Machine-learning estimates, not calculations

{"formula": "h-BN", "sg": "P63/mmc", "case": "Ag on B's site next to interstitial Li", "xc": "ML-predicted HSE06 hybrid DFT", "binding energy (positive if they attract) (Ag_B(-2) + Li_i(+1) → Ag_B–Li_i(-1)) [eV]": 3.62}
{"formula": "c-elemental silicon", "case": "interstitial cobalt complexed with interstitial fluorine", "xc": "surrogate HSE06 hybrid DFT", "binding energy (positive if they attract) (Co_i(+1) + F_i(+1) → Co_i–F_i(+2)) [eV]": -0.14}
{"formula": "wurtzite gallium mononitride", "case": "tin-for-gallium substitution complexed with interstitial lithium", "xc": "ML-predicted HSE06 hybrid DFT", "binding energy (positive if they attract) (Sn_Ga(+1) + Li_i(+1) + 2 e⁻ → Sn_Ga–Li_i(0)) [eV]": -0.13}
{"formula": "zinc-blende SiGe", "sg": "F-43m", "case": "phosphorus-for-germanium substitution complexed with a rhenium-for-silicon substitution, an ordered alloy", "xc": "ML-predicted HSE06 hybrid DFT", "binding energy (positive if they attract) (P_Ge(+1) + Re_Si(-1) + e⁻ → P_Ge–Re_Si(-1)) [eV]": 0.88}
{"formula": "bixbyite In2O3", "sg": "Ia-3", "case": "Si on O's site next to interstitial F", "xc": "ML-estimated HSE06 hybrid DFT", "binding energy (positive if they attract) (Fermi level at mid-gap) [eV]": 1.9}
{"formula": "molybdenite (moly disulfide)", "sg": "P63/mmc", "case": "chlorine-for-sulfur substitution complexed with a zirconium-for-molybdenum substitution", "xc": "ML-estimated HSE06 hybrid DFT", "binding energy (positive if they attract) (between neutral defects) [eV]": 2.16}
{"formula": "zinc-blende CdTe", "sg": "F-43m", "case": "vacancy of Cd next to interstitial Cr", "xc": "ML-HSE06 hybrid DFT", "binding energy (positive if they attract) (v_Cd(0) + Cr_i(+2) → v_Cd–Cr_i(+2)) [eV]": 0.7}
{"formula": "zircon-type hafnium(IV) silicate", "case": "oxygen-on-hafnium antisite complexed with a tantalum-for-hafnium substitution", "xc": "ML-estimated HSE06 hybrid DFT", "binding energy (positive if they attract) (O_Hf(-4) + Ta_Hf(-1) → O_Hf–Ta_Hf(-5)) [eV]": 0.56}
{"formula": "monoclinic ZrO2", "sg": "P21/c", "case": "As on O's site next to interstitial O", "xc": "ML-HSE06 hybrid DFT", "binding energy (positive if they attract) (As_O(+5) + O_i(+2) → As_O–O_i(+7)) [eV]": 1.53}
{"formula": "hafnium zirconate", "sg": "Pc", "case": "carbon-for-oxygen substitution complexed with a lutetium-for-zirconium substitution, an ordered alloy", "xc": "ML-estimated HSE06 hybrid DFT", "binding energy (positive if they attract) (C_O(+4) + Lu_Zr(-1) → C_O–Lu_Zr(+3)) [eV]": 0.78}
{"formula": "zinc-blende gallium monophosphide", "sg": "F-43m", "case": "selenium-for-phosphorus substitution complexed with interstitial vanadium", "xc": "ML-HSE06 hybrid DFT", "binding energy (positive if they attract) (Se_P(+1) + vanadium_i(+2) → Se_P–vanadium_i(+3)) [eV]": -0.83}
{"formula": "beta-trisilicon tetranitride", "case": "aluminum-for-silicon substitution complexed with interstitial oxygen", "xc": "ML-HSE06 hybrid DFT", "binding energy (positive if they attract) (Al_Si(0) + O_i(0) → Al_Si–O_i(0)) [eV]": 0.73}
{"formula": "wurtzite zinc monoxide", "sg": "P63mc", "case": "vacant zinc site complexed with interstitial fluorine", "xc": "ML-HSE06 hybrid DFT", "binding energy (positive if they attract) (v_Zn(-1) + F_i(-1) → v_Zn–F_i(-2)) [eV]": 0.73}
{"formula": "alpha-quartz GeO2", "sg": "P3121", "case": "Sc on Ge's site next to Sc on Ge's site", "xc": "ML-predicted HSE06 hybrid DFT", "binding energy (positive if they attract) (Fermi level at the host's own trapped hole's level) [eV]": 0.86}
{"formula": "wurtzite AlN", "sg": "P63mc", "case": "Fe on Al's site next to interstitial H", "xc": "estimated HSE06 hybrid DFT", "binding energy (positive if they attract) (between neutral defects) [eV]": 2.35}
{"formula": "zinc-blende ZnSe", "sg": "F-43m", "case": "aluminum-for-zinc substitution complexed with a carbon-for-zinc substitution", "xc": "estimated HSE06 hybrid DFT", "binding energy (positive if they attract) (Al_Zn(+1) + C_Zn(0) → Al_Zn–C_Zn(+1)) [eV]": 0.36}
{"formula": "rock-salt magnesium monoxide", "case": "gallium-for-magnesium substitution complexed with a zinc-for-magnesium substitution", "xc": "surrogate HSE06 hybrid DFT", "binding energy (positive if they attract) (Ga_Mg(+1) + Zn_Mg(+1) → Ga_Mg–Zn_Mg(+2)) [eV]": -0.3}
{"formula": "α-aluminum(III) oxide", "case": "rhenium-for-aluminum substitution complexed with interstitial lithium", "xc": "ML-HSE06 hybrid DFT", "binding energy (positive if they attract) (Fermi level at the conduction band's bottom) [eV]": 1.41}
{"formula": "rutile tin(IV) oxide", "sg": "P42/mnm", "case": "beryllium-for-tin substitution complexed with an iron-for-tin substitution", "xc": "surrogate HSE06 hybrid DFT", "binding energy (positive if they attract) (Be_Sn(+1) + Fe_Sn(+1) → Be_Sn–Fe_Sn(+2)) [eV]": 0.56}
{"formula": "beta-gallium sesquioxide", "sg": "C2/m", "case": "interstitial chromium complexed with interstitial hydrogen", "xc": "ML-HSE06 hybrid DFT", "binding energy (positive if they attract) (Fermi level at the conduction band's bottom) [eV]": 0.41}
{"formula": "monoclinic hafnium(IV) oxide", "case": "indium-for-hafnium substitution complexed with a vacant hafnium site", "xc": "ML-predicted HSE06 hybrid DFT", "binding energy (positive if they attract) (In_Hf(-1) + v_Hf(+1) → In_Hf–v_Hf(0)) [eV]": 0.62}
{"formula": "zinc telluride", "sg": "F-43m", "case": "lanthanum-for-zinc substitution complexed with a tin-for-zinc substitution", "xc": "estimated HSE06 hybrid DFT", "binding energy (positive if they attract) (Fermi level at the valence band's top) [eV]": -0.47}
{"formula": "2H-tungsten(IV) selenide", "sg": "P63/mmc", "case": "selenium-on-tungsten antisite complexed with a titanium-for-tungsten substitution", "xc": "ML-HSE06 hybrid DFT", "binding energy (positive if they attract) (between neutral defects) [eV]": 0.26}
{"formula": "cubic gallium monoarsenide", "case": "carbon-for-arsenic substitution complexed with interstitial hydrogen", "xc": "ML-HSE06 hybrid DFT", "binding energy (positive if they attract) (C_As(-1) + H_i(+1) → C_As–H_i(0)) [eV]": 1.36}
{"formula": "α-tin(II) oxide", "case": "strontium-for-tin substitution complexed with a tungsten-for-tin substitution", "xc": "estimated HSE06 hybrid DFT", "binding energy (positive if they attract) (Sr_Sn(0) + W_Sn(+1) → Sr_Sn–W_Sn(+1)) [eV]": 0.08}
{"formula": "hexagonal lanthanum sesquioxide", "case": "strontium-for-lanthanum substitution complexed with a tellurium-for-oxygen substitution", "xc": "ML-HSE06 hybrid DFT", "binding energy (positive if they attract) (Fermi level at mid-gap) [eV]": 0.36}
{"formula": "CuAu-I ordered InGaAs2", "sg": "P-4m2", "case": "Mg on In's site next to N on As's site, an ordered alloy", "xc": "surrogate HSE06 hybrid DFT", "binding energy (positive if they attract) (Mg_In(-1) + N_As(0) → Mg_In–N_As(-1)) [eV]": 0.43}
{"formula": "indium gallium zinc oxide", "sg": "P2/m", "case": "calcium-for-zinc substitution complexed with a lanthanum-for-indium substitution, an ordered alloy", "xc": "ML-predicted HSE06 hybrid DFT", "binding energy (positive if they attract) (Fermi level at the conduction band's bottom) [eV]": 0.01}
{"formula": "rutile titanium(IV) oxide", "case": "boron-for-titanium substitution complexed with a tin-for-titanium substitution", "xc": "ML-predicted HSE06 hybrid DFT", "binding energy (positive if they attract) (Fermi level at mid-gap) [eV]": 0.06}
{"formula": "zinc-blende indium monophosphide", "sg": "F-43m", "case": "aluminum-for-indium substitution complexed with a carbon-for-phosphorus substitution", "xc": "surrogate HSE06 hybrid DFT", "binding energy (positive if they attract) (between neutral defects) [eV]": -0.08}
{"formula": "α-quartz SiO2", "sg": "P3221", "case": "Sn on Si's site next to a vacancy of Si", "xc": "ML-HSE06 hybrid DFT", "binding energy (positive if they attract) (Sn_Si(0) + v_Si(-2) → Sn_Si–v_Si(-2)) [eV]": 1.91}
{"formula": "C-type scandium sesquioxide", "case": "gallium-for-oxygen substitution complexed with a nickel-for-scandium substitution", "xc": "ML-estimated HSE06 hybrid DFT", "binding energy (positive if they attract) (Ga_O(+3) + Ni_Sc(-1) → Ga_O–Ni_Sc(+2)) [eV]": 2.9}